MoRh6As (P4/mmm), (113) face
functional: ML-r²SCAN
work function: 4.75 eV

TmIrSn (P-62m), Tm migration by the vacancy mechanism, path: the easiest
functional: ML-r2SCAN on a learned potential's paths
migration barrier: 2.48 eV

ScGeNbO6 (P4_2nm)
functional: ML-r²SCAN
remark: without LO-TO splitting
highest zone-center phonon: 822 cm-1

Zr6CoAl2 (P-62m), neutral Va_Co defect, cobalt-rich environment
functional: ML-r²SCAN
formation energy: 1.56 eV

Rb2PtS2 (Pbcn)
functional: ML-r2SCAN+rVV10
bulk modulus: 36.9 GPa

amorphous Sb59Si35Ti6 oxide
functional: ML-HSE
remark: a learned potential made the glass
predicted gap with tail states: 4.03 eV

LaGaO3/NaTaO3 heterojunction, coherently strained to (001)-oriented K0.5Ag0.5TaO3
functional: an ML model of a dielectric-dependent hybrid with spin–orbit coupling
remark: this method failed a lab check
hole barrier from the first layer into the second: 0.12 eV

Y4Pt3Ga (R-3m), Ga_Pt + Pt_Ga antisite pair, charge: 0
functional: ML-r²SCAN
energy to exchange two nearby atoms: 0.14 eV

InxGa1−xAs (x = 0.375)/In0.5625Al0.25Ga0.1875As heterojunction, coherently strained to (110)-oriented InP
functional: ML-HSE06 with spin–orbit coupling
remark: this method failed a lab check
hole barrier from the first layer into the second: 0.16 eV

SrBe2N2 (I4/mcm), S_N defect, optimal growth conditions for forming the defect
functional: ML-r2SCAN with HSE06 band edges
remark: further charges may be stable
formation energy with Fermi level in mid gap: 2.37 eV

fcc Pt (111)/cubic Rb2Te (111) contact
functional: ML-r2SCAN+rVV10 with HSE06 band edges
remark: this method failed a lab check
electron barrier: 0.46 eV

β-Zr2N2S, (0001) face
functional: ML-r²SCAN
ionization potential: 6.65 eV

FrYZnTe2S (P2_1/c)
functional: ML-r2SCAN+rVV10
hole mass: 0.59 m_e

Zn0.1875Cd0.8125Se/Cd0.375Mg0.625S0.125Se0.6875Te0.1875 on InP(001)
functional: ML-HSE06 with spin–orbit coupling
remark: this method failed a lab check
hole barrier from the first layer into the second: 0.08 eV

LiAgMgSiS4 (I-4)
functional: ML-HSE
predicted band gap: 3.73 eV

body-centered tetragonal indium, single iron impurity atom
functional: ML-r²SCAN
heat of solution from its element: 1.42 eV